Calculated results with some random noise added

{"formula": "baddeleyite-type hafnium(IV) oxide", "case": "carbon replacing oxygen paired with an oxygen vacancy", "xc": "approximate HSE06", "binding energy (positive if they attract) (C_O(+2) + v_O(+2) → C_O–v_O(+4)) [eV]": 0.09}
{"formula": "sapphire (aluminum(III) oxide)", "case": "chlorine replacing oxygen paired with the oxygen self-interstitial", "xc": "approximate HSE06", "binding energy (positive if they attract) (Cl_O(+1) + O_i(0) → Cl_O–O_i(+1)) [eV]": 0.33}
{"formula": "4H-SiC", "sg": "P63mc", "case": "Be on Si's site next to N on C's site", "xc": "approximate HSE06", "binding energy (positive if they attract) (Be_Si(-2) + N_C(+1) → Be_Si–N_C(-1)) [eV]": 1.65}